Estimates from a network trained on simulations.

When BaAl2Ge2Te8 (C2/c) is calculated with ML-HSE06, the electronic permittivity is 7.8.
We ran ML-r²SCANh on HgCdSb2 (P212121) and found that its electronic permittivity is 20.
When Mn5VFe2SiO10 (Pc) is calculated with ML-HSE06, the electronic permittivity is 4.2.
When GeBr2 (P4_2/mnm) is calculated with ML-r²SCAN+U and HSE06, the electronic permittivity is 6.0.
We ran ML-r2SCAN on RaPd(SeO3)2 (C2/c) and found that its electronic permittivity is 3.6.
We ran ML-r²SCANh on B3GaO6 (Cmc2_1) and found that its electronic permittivity is 3.0.
When Sr3As6H24C11O23 (P2_1) is calculated with ML-r²SCAN and r²SCAN+rVV10, the electronic permittivity is 2.7.
When Sr4MgRe2O12 (R-3m) is calculated with ML-HSE06, the electronic permittivity is 4.3.
When MgSc4Bi6O16 (P2/c) is calculated with ML-r2SCAN, the electronic permittivity by r2SCAN is 5.4.
We ran ML-r²SCAN and r²SCAN+rVV10 on AcH2Br (P-3m1) and found that its electronic permittivity is 4.2.
We ran ML-HSE06 on FrRb2FeF5 (P4/mbm) and found that its electronic permittivity is 2.3.
When cubic perovskite NaNbO3 is calculated with ML-B3LYP, the electronic permittivity is 5.0.
When YAsSe4 (I41/acd) is calculated with ML-HSE06, the electronic permittivity is 7.3.
When La3SiP4F (Pnma) is calculated with ML-r2SCAN, the electronic permittivity is 10.
We ran ML-HSE06 on C19H14IN (P-1) and found that its electronic permittivity is 3.2.
We ran ML-HSE06 on BaLaBiO4 (Imma) and found that its electronic permittivity is 4.2.